Machine-learning estimates, not calculations

At the ML-estimated HSE06 level, the chromium-lanthanum pair (Cr$_{\mathrm{i}}$–La$_{\mathrm{Ga}}$) in CuAu-I ordered GaInAs$_2$ (atomically ordered alloy) (remark: shallow levels aren't counted) shows a double donor level (+2/+1) below E$_c$ of 0.45 eV.
According to ML-predicted HSE06, the lithium-nitrogen pair (Li$_{\mathrm{i}}$–N$_{\mathrm{Si}}$) in silicon (remark: shallow levels aren't counted) has a donor level (+1/0) below E$_c$ of 1.13 eV.
At the ML-HSE06 level, the nitrogen-titanium pair (N$_{\mathrm{i}}$–Ti$_{\mathrm{In}}$) in indium phosphide (remark: shallow levels aren't counted) shows a donor level (+1/0) below E$_c$ of 1 eV.
According to surrogate HSE06, the scandium-nickel pair (ScHf–NiHf) in baddeleyite-type hafnia (remark: shallow levels aren't counted) has a double acceptor level (−1/−2) below E$_c$ of 3.9 eV.
According to ML-predicted HSE06, the tin-magnesium pair (SnC–MgSi) in 4H-silicon carbide (space group P6$_3$mc, no. 186) (remark: shallow levels aren't counted) has a double donor level (+2/+1) below E$_c$ of 2.76 eV.
According to ML-estimated HSE06, the phosphorus-nitrogen pair (PY–NO) in cubic yttria (space group Ia$\bar{3}$, no. 206) (remark: shallow levels aren't counted) has a transition level (−1/−3) below E$_c$ of 0.61 eV.
According to estimated HSE06, the tantalum-nitrogen pair (TaGa–NAs) in gallium arsenide (remark: shallow levels aren't counted) has a donor level (+1/0) below E$_c$ of 0.69 eV.
According to surrogate HSE06, the vacancy-phosphorus pair (VGa–PO) in monoclinic IGZO (space group P2/m, no. 10) (atomically ordered alloy) (remark: shallow levels aren't counted) has a transition level (+4/+2) below E$_c$ of 1.45 eV.
At the surrogate HSE06 level, Re on Mo's site next to Re on Mo's site in 2H-MoS2 (space group P63/mmc) (remark: shallow levels aren't counted) shows a donor level (+1/0) below E$_c$ of 0.67 eV.
At the ML-estimated HSE06 level, the cobalt-phosphorus pair (Co$_{\mathrm{i}}$–P$_{\mathrm{Al}}$) in aluminum nitride (remark: shallow levels aren't counted) shows a transition level (+3/+1) below E$_c$ of 2.81 eV.
According to estimated HSE06, the beryllium-scandium pair (Be$_{\mathrm{i}}$–Sc$_{\mathrm{Mg}}$) in magnesium oxide (remark: shallow levels aren't counted) has a transition level (+3/+1) below E$_c$ of 1.89 eV.
According to ML-estimated HSE06, the antimony-lanthanum pair (SbZr–LaZr) in monoclinic HZO (space group Pc, no. 7) (atomically ordered alloy) (remark: shallow levels aren't counted) has a transition level (0/−2) below E$_c$ of 1.51 eV.
At the surrogate HSE06 level, the silicon-iron pair (SiO–FeSc) in cubic scandia (space group Ia$\bar{3}$, no. 206) (remark: shallow levels aren't counted) shows an acceptor level (0/−1) below E$_c$ of 2.17 eV.
At the estimated HSE06 level, Pt on Si's site next to interstitial O in zinc-blende SiGe (space group F-43m) (an ordered alloy) (remark: shallow levels aren't counted) shows a donor level (+1/0) below E$_c$ of 1.08 eV.
At the ML-HSE06 level, the sodium-lanthanum pair (NaCu–LaCu) in cuprite copper(I) oxide (remark: shallow levels aren't counted) shows a double donor level (+2/+1) below E$_c$ of 0.69 eV.
At the surrogate HSE06 level, the lithium-carbon pair (LiAl–CAl) in sapphire (aluminum oxide) (remark: shallow levels aren't counted) shows a triple acceptor level (−2/−3) below E$_c$ of 2.24 eV.
According to ML-estimated HSE06, Be on Zn's site next to C on Se's site in zinc-blende ZnSe (space group F-43m) (remark: shallow levels aren't counted) has a transition level (+2/0) below E$_c$ of 2.23 eV.
At the ML-estimated HSE06 level, the strontium-copper pair (SrLa–CuLa) in rhombohedral LAO (remark: shallow levels aren't counted) shows a double acceptor level (−1/−2) below E$_c$ of 4.17 eV.
At the ML-predicted HSE06 level, Sn on Ti's site next to interstitial F in anatase TiO2 (space group I41/amd) (remark: shallow levels aren't counted) shows a donor level (+1/0) below E$_c$ of 2.86 eV.
At the ML-estimated HSE06 level, Se on O's site next to Zn on Ga's site in β-Ga2O3 (space group C2/m) (remark: shallow levels aren't counted) shows a transition level (+1/−1) below E$_c$ of 2.25 eV.
According to ML-HSE06, the carbon-silver pair (CN–AgSi) in sinoite (disilicon dinitride oxide) (remark: shallow levels aren't counted) has a double acceptor level (−1/−2) below E$_c$ of 3.83 eV.
According to ML-estimated HSE06, the nitrogen-scandium pair (N$_{\mathrm{i}}$–Sc$_{\mathrm{Ga}}$) in gallium nitride (remark: shallow levels aren't counted) has a donor level (+1/0) below E$_c$ of 1.51 eV.
At the surrogate HSE06 level, the phosphorus-indium pair (PO–InHf) in tetragonal hafnium silicate (space group I4$_1$/amd, no. 141) (remark: shallow levels aren't counted) shows a transition level (+2/0) below E$_c$ of 4.73 eV.
At the estimated HSE06 level, the sodium-molybdenum pair (Na$_{\mathrm{i}}$–Mo$_{\mathrm{Sn}}$) in tetragonal rutile tin dioxide (remark: shallow levels aren't counted) shows a triple donor level (+3/+2) below E$_c$ of 1.15 eV.